Q: What does ML-r²SCAN give for a tetragonal KRh2P2(112) slab (I4/mmm, no. 139)?
A: The specific surface energy is 0.84 J/m².

Task: estimate the ML-GGA-PBEsol result for the (103) surface of NiPt2Ir (P4/mmm).
Answer: specific surface energy 2.29 J/m²

Task: estimate the ML-r²SCAN result for a monoclinic CSi2O6(100) slab (C2/c, no. 15).
Answer: specific surface energy 0.70 J/m²

Task: estimate the ML-GGA-PBEsol result for a rhombohedral Zn8Ti9RhB36(01-15) slab (R-3m, no. 166).
Answer: specific surface energy 2.44 J/m²

Q: What does ML-r²SCAN+rVV10 give for the (11-26) surface of Ta2VB6 (P6/mmm)?
A: The specific surface energy is 2.41 J/m².

Task: estimate the ML-r²SCAN result for a monoclinic NaCo3O6(100) slab (C2/m, no. 12).
Answer: specific surface energy 0.75 J/m²

Task: estimate the ML-r²SCAN result for the (0001) surface of LiPd6As (P63/mmc).
Answer: specific surface energy 1.18 J/m²

Q: What does ML-r²SCAN+rVV10 give for a tetragonal GaS(121) slab (I-4, no. 82)?
A: The specific surface energy is 0.62 J/m².